compound & space group & system & method & remark & result \\
\hline
amorphous HfSiO$_4$/crystalline Pt$_3$WC$_4$ interface & - & - & ML-DFT (r2SCAN) & a learned potential made the glass; this method failed a lab check & eWF 4.95 eV \\
amorphous Al81B19 oxide & - & - & ML-r2SCAN+rVV10 & a learned potential made the glass & volumetric mass density 2.98 g cm⁻³ \\
AuAgIn$_2$(010) slab & Cmcm, no. 63 & - & ML-RPBE & - & oxygen adsorption energy calculated with the RPBE functional 1.07 eV \\
CaIr$_4$Sb$_{12}$ & Im$\bar{3}$, no. 204 & - & ML-r2SCAN+rVV10 & - & formation enthalpy -0.40 eV atom⁻¹ \\
a-Zr–Si–P (14 at.% Zr, 74 at.% Si and 12 at.% P) & - & - & ML-DFT (r2SCAN) & a learned potential made the glass & volumetric mass density 4.03 g cm⁻³ \\
orthorhombic antiperovskite Ca$_3$SiO(012) slab & Pnma, no. 62 & - & an ML model of the study of adsorption in HSE06 (starting from r2SCAN's structures) & - & E$_{ads}$(F) from HSE06 -2.67 eV \\
GaN(0001) with a CuZn overlayer & - & - & ML-r2SCAN with HSE06 band edges & this method failed a lab check & n-type Schottky barrier height 1.12 eV \\
Rb$_6$PtGe$_2$S$_8$ & P$\bar{1}$, no. 2 & - & ML-DFT (r2SCAN) & - & bulk modulus B 18.0 GPa \\
junction between InP$_{0.5}$Sb$_{0.5}$ and In$_{0.25}$Al$_{0.75}$As$_{0.375}$Sb$_{0.625}$ on a (001) InAs substrate & - & - & ML-HSE06+SOC & this method failed a lab check & valence band offset (InP$_{0.5}$Sb$_{0.5}$ relative to In$_{0.25}$Al$_{0.75}$As$_{0.375}$Sb$_{0.625}$) 0.17 eV \\
Te$_4$O$_9$(0001) [R$\bar{3}$]/LiF(100) [Fm$\bar{3}$m] heterostructure, fit 2 & - & - & ML-r2SCAN+rVV10 with HSE06 band edges & - & valence band offset (Te$_4$O$_9$ relative to LiF) 1.99 eV \\
GdTaO4 & C2/c & (010) surface & ML-DFT (r2SCAN) & - & ionisation energy 7.71 eV \\
AlGaN$_2$(0001) with a ZrW$_2$ overlayer & - & - & ML-r2SCAN with HSE06 band edges & this method failed a lab check & n-type Schottky barrier height 1.10 eV \\
junction between β-Al$_{1.25}$Ga$_{0.75}$O$_3$ and β-Ga$_2$O$_3$ on a ($\bar{2}$01) β-Al$_{0.5}$Ga$_{1.5}$O$_3$ substrate & - & - & an ML model of a dielectric-dependent hybrid+SOC & this method failed a lab check & valence band offset (β-Al$_{1.25}$Ga$_{0.75}$O$_3$ relative to β-Ga$_2$O$_3$) -0.29 eV \\
In0.9375Ga0.0625As0.9375Sb0.0625/In0.25Al0.5625Ga0.1875As0.25Sb0.75 on GaSb(001) & - & - & ML-HSE06+SOC & this method failed a lab check & valence band offset (In$_{0.9375}$Ga$_{0.0625}$As$_{0.9375}$Sb$_{0.0625}$ relative to In$_{0.25}$Al$_{0.5625}$Ga$_{0.1875}$As$_{0.25}$Sb$_{0.75}$) -0.19 eV \\
junction between β-Al$_{0.5}$Ga$_{1.5}$O$_3$ and β-Y$_2$O$_3$ on a (010) β-Ga$_2$O$_3$ substrate & - & - & an ML model of a dielectric-dependent hybrid+SOC & this method failed a lab check & conduction band offset (β-Y$_2$O$_3$ relative to β-Al$_{0.5}$Ga$_{1.5}$O$_3$) 1.34 eV \\
AuBr(001) [P4$_2$/ncm] covered by AlF$_3$(10$\bar{1}$4) [R$\bar{3}$c] & - & - & ML-r2SCAN+rVV10 & this method failed a lab check & work of interfacial separation 0.15 J m-2 \\